Machine-learning estimates, not calculations

Calculations on P63/mmc Zn(0001) on C2/m TaTe2(20-1) with ML-r2SCAN+rVV10 yield a work per unit area to separate the interface into two free surfaces of 0.66 J m⁻².